Estimates, from a fitted model

Columns: ML-estimated band-gap energy [eV]; ML-estimated atomic volume [Å³]; ML-estimated hardness H [GPa]
Dy0.05Y0.95FeO3 2.1 11.34 9.0
Al4SrSi5O17 7.6 12.17 10.3
CuCs 2.4 41.7 0.62
K2SrGeS4 3.8 26.2 1.56
Zn0.06Cd0.94Te 1.5 33.0 0.69
HoO3 4.2 11.79 4.99
Co2Cu0.2Ni0.8O4 (Fd-3m) 1.2 9.59 10.0
PbScIO2 2.9 20.6 2.69